ML-r²SCAN+rVV10 predicts that the BaSe3(100)/ZnTe(110) interface (remark: this method failed a lab check) has an interface separation energy of 0.51 J/m².
ML-r²SCAN+rVV10 predicts that the ZnAl2S4(111)/ZrSi2(021) interface (remark: this method failed a lab check) has an interface separation energy of 1.31 J/m².
ML-r²SCAN+rVV10 gives the CaF2(111)/cubic NbN(100) interface (remark: this method failed a lab check) an interface separation energy of 0.83 J/m².
ML-r²SCAN+rVV10 predicts that Pnma GeSe(100) on P42/mnm MgH2(100) (remark: this method failed a lab check) has an interface separation energy of 0.29 J/m².
ML-r²SCAN+rVV10 gives the cubic TaN(100)/BaCu2O2(100) interface (remark: this method failed a lab check) an interface separation energy of 1.58 J/m².
ML-r²SCAN+rVV10 gives P63/m Ca5P3O12F(0001) on R-3c LaAlO3(0001) (remark: this method failed a lab check) an interface separation energy of 1.21 J/m².
ML-r²SCAN+rVV10 predicts that the Ti2AlN(0001)/rhombohedral Al2O3(0001) interface (remark: this method failed a lab check) has an interface separation energy of 1.89 J/m².
ML-r²SCAN+rVV10 predicts that the Th3N4(0001)/CuInO2(01-12) interface (remark: this method failed a lab check) has an interface separation energy of 1.48 J/m².
ML-r²SCAN+rVV10 predicts that the RuP2(010)/AgCl(110) interface (remark: this method failed a lab check) has an interface separation energy of 1.10 J/m².
ML-r²SCAN+rVV10 predicts that the Ti(0001)/CrCl3(0001) interface (remark: this method failed a lab check) has an interface separation energy of 2.02 J/m².
ML-r²SCAN+rVV10 predicts that the Ta3Al2C(100)/Ag3AsSe3(11-20) interface (remark: this method failed a lab check) has an interface separation energy of 2.65 J/m².
ML-r²SCAN+rVV10 gives the Hf5Te4(110)/InGaN2(110) [wurtzite (10-10)] interface (remark: this method failed a lab check) an interface separation energy of 1.51 J/m².